# ML estimates for possibly hypothetical materials (not simulated directly)

[ML-DFT-r2SCAN] CaLa4Sn10Au5 (C2): mean acoustic wave velocity = 2.05 km/s
[ML-DFT-r2SCAN] trüstedtite (trinickel tetraselenide): interband contribution to ε2 at 3 eV = 8.0